Surrogate-model predictions

estimated r2SCAN+rVV10 run on cubic CsPbBr₃(110) covered by MgAl₂O₄(110) finished: work of separation = 0.66 J m⁻²
estimated r2SCAN+rVV10 run on Ama2 Sr2GeSe4(100) on Fddd Sc2S3(001) finished: work of separation = 0.66 J m⁻²
estimated r2SCAN+rVV10 run on t-ZrO₂(001) covered by Sm(0001) (remark: this method failed a lab check: work of separation) finished: work of separation = 1.92 J m⁻²
estimated r2SCAN+rVV10 run on NaTmS₂(0001) covered by cubic ZnS(111)B finished: work of separation = 0.85 J m⁻²
estimated r2SCAN+rVV10 run on P4/mmm CuAu(101) on P63/m LaBr3(11-20) (remark: this method failed a lab check: work of separation) finished: work of separation = 0.44 J m⁻²
estimated r2SCAN+rVV10 run on YGe(111) covered by Ca(110) finished: work of separation = 1.49 J m⁻²
estimated r2SCAN+rVV10 run on PtSb(101̄1) covered by CuTe(001) finished: work of separation = 0.93 J m⁻²
estimated r2SCAN+rVV10 run on C2/m TaAs2(20-1) on Fm-3m Ca(111) finished: work of separation = 2.39 J m⁻²
estimated r2SCAN+rVV10 run on MgIn₂S₄(100) covered by Rb₂PtC₂(101̄0) finished: work of separation = 0.54 J m⁻²
estimated r2SCAN+rVV10 run on InGaAs₂(001) [zincblende (100)] covered by SnF₄(001) finished: work of separation = 0.6 J m⁻²
estimated r2SCAN+rVV10 run on monoclinic MoO₂(100) covered by cubic La(100) finished: work of separation = 3.01 J m⁻²
estimated r2SCAN+rVV10 run on MoN(101̄0) covered by LaPd₃(100) finished: work of separation = 3.07 J m⁻²